Surrogate-model predictions

| Formula | Theory | Remark | Work of separation [J/m²] |
|---|---|---|---|
| BeSe (110) covered by SiC (110) (F-43m) | ML-r²SCAN+rVV10 | - | 1.64 |
| Al (111) covered by Bi4Se3 (0001) | ML-r²SCAN+rVV10 | - | 0.65 |
| R-3m Bi2GeTe4(0001) on Pnma MgB4(100) | ML-r²SCAN+rVV10 | - | 0.5 |
| Cu2SnTe3 (010) covered by W5Si3 (110) | ML-r²SCAN+rVV10 | - | 2.16 |
| HfS2 (0001) covered by NbGe2 (0001) | ML-r²SCAN+rVV10 | this method failed a lab check: work of separation | 0.79 |
| TiW (100) [bcc (100)] covered by Nb3Se4 (10-10) | ML-r²SCAN+rVV10 | - | 2.24 |
| Nb2B3 (010) covered by TiH2 (112) | ML-r²SCAN+rVV10 | - | 3.89 |
| Pbam Ru5Si3(110) on Pnma PtGe(101) | ML-r²SCAN+rVV10 | - | 3.73 |
| Cmcm ScGe(111) on R-3m Ca2PI(10-14) | ML-r²SCAN+rVV10 | this method failed a lab check: work of separation | 0.89 |
| Cu3Al (100) covered by CrO2 (101) | ML-r²SCAN+rVV10 | - | 2.51 |
| MoSi2 (001) covered by FePt (001) | ML-r²SCAN+rVV10 | - | 4.74 |
| B6O (01-12) covered by cubic La (100) | ML-r²SCAN+rVV10 | this method failed a lab check: work of separation | 3.67 |